Properties predicted by machine learning for possibly hypothetical materials (not simulated directly).

Compound & Symmetry & Theory & Bulk modulus B0 [GPa] \\
\hline
manganese mononitride & Pm, #6 & ML-DFT (r2SCAN) & 112 \\
Ca4Al4As2Ru7 & P6_3/mmc, #194 & ML-DFT (r2SCAN) & 117 \\
NbAgIrPbBrO9 & P-1, #2 & ML-r2SCAN+rVV10 & 70 \\
SrPd2Bi2 & C2/m & ML-r2SCAN+rVV10 & 67 \\
Ca5Au2Sn & I4/mcm & ML-DFT (r2SCAN) & 38.8 \\
Y-Zr-Ga-Rh compound Y4Zr7GaRh4 & P-62c, #190 & ML-DFT (r2SCAN) & 99 \\
Rb-Yb-V-In compound Rb16Yb8V6In3 & Pm, #6 & ML-DFT (r2SCAN) & 10.7 \\
La-Pd-Al compound La3Pd4Al & Im-3m, #229 & ML-DFT-PBEsol & 88 \\